{"formula": "ScGaO₃", "sg": "Pcca", "xc": "ML-HSE06 with spin-orbit coupling where it matters, over all directions", "mean electron mass [electron masses]": 0.46}